Read every value below as a machine-learned estimate of what the stated method would give, not as a calculation or measurement. Some random noise has been added.

Our estimated r2SCAN estimate of the segregation energy (negative when the best interface site is more stable than a site inside the semiconductor) for B on a host lattice site at the SiGe(110) face beneath a layer of LaSi2 (ThSi2 type) (remark: an idealized interface) is about 0.1 eV.
Here the work of adhesion (energy per area to part the interface into relaxed surfaces, leaving the impurity where the energy is lower) for WSi2(001) (molybdenum disilicide structure) coated with Co(0001), with O at 11.4 atoms per nm² at the boundary (remark: this method has passed no lab check, and failed one on pairs that react) is given by estimated r2SCAN+rVV10 as 1.46 J/m2.
The table lists the estimated HSE06 neutral-pair binding energy (positive when the pair is more stable than its separate neutral parts) for the Re_Ge substitutional defect as a nearest neighbour of one Sb atom in place of a host Ge atom in Ge (Fd-3m) as 1.6 eV.
The short answer is that the estimated HSE06 pairing energy (isolated neutral defects minus neutral pair, positive if bound) for a defect pair in hexagonal La2O3 with Y at a site normally held by La next to one Pt atom in an interstitial position is 1.1 eV.
We report the estimated r2SCAN interface segregation energy for amorphous Lu0.8Ti0.2O1.6 on Si(001) with the S interstitial at the interface (remark: an idealized interface; a learned potential made the glass) as about -1.5 eV.
